Machine-learning estimates, not calculations

| Crystal | Method | Remark | Work per unit area to separate the interface into two free surfaces [J/m^2] |
|---|---|---|---|
| strontium stannate (001)/yttrium platinum antimonide (110) junction | estimated r2SCAN+rVV10 | - | 2.01 |
| Cmcm NiB(111) on Pnma Ca2Si(001) | estimated r2SCAN+rVV10 | this method failed a lab check: work of separation | 2.01 |
| YAg (110)/Zr9S2 (101) junction | estimated r2SCAN+rVV10 | - | 2.36 |
| nickel (100)/barium chloride (001) junction | estimated r2SCAN+rVV10 | this method failed a lab check: work of separation | 0.73 |